Estimated by a model fitted to DFT

## wurtzite GaN (P63mc), Mo on Ga's site next to O on N's site
ML-predicted HSE06 results
remark: shallow levels aren't counted
(2+/3+) thermodynamic transition level above the valence band edge: 0.77 eV

## monoclinic ZrO2 (P21/c), Na on Zr's site next to Ta on Zr's site
ML-estimated HSE06 results
remark: shallow levels aren't counted
(3-/2-) thermodynamic transition level above the valence band edge: 5.17 eV

## 4H-SiC (P63mc), Ga on C's site next to interstitial C
surrogate HSE06 results
remark: shallow levels aren't counted
(2+/3+) thermodynamic transition level above the valence band edge: 0.66 eV

## α-quartz silica (P3221), carbon on the silicon site paired with sodium on the silicon site
ML-predicted HSE06 results
remark: shallow levels aren't counted
(3-/2-) thermodynamic transition level above the valence band edge: 4.25 eV

## aluminum nitride, gallium on the nitrogen site paired with tin on the aluminum site
ML-HSE06 results
remark: shallow levels aren't counted
(0/+) thermodynamic transition level above the valence band edge: 2.78 eV

## monoclinic hafnium oxide, tantalum on the hafnium site paired with titanium on the hafnium site
estimated HSE06 results
remark: shallow levels aren't counted
(0/+) thermodynamic transition level above the valence band edge: 3.48 eV